Values estimated by a neural network for possibly hypothetical materials:

[ML-r2SCAN+rVV10] InAl3S5 [P2_1, no. 4]: estimated band gap = 2.90 eV
[ML-DD-RSH-CAM] NiSr3O4 [P-43m], La on Sr's site (remark: further charges may be stable): transition level above valence band (+1/0) = 4.18 eV
[ML-r2SCAN+rVV10] PtSe2 monolayer/Ru(10-10) interface: unrelaxed work of separation = 2.58 J/m²
[ML-r2SCAN meta-GGA] Ga2S3 [C2/m, no. 12], (10-1) slab: ionization potential = 6.46 eV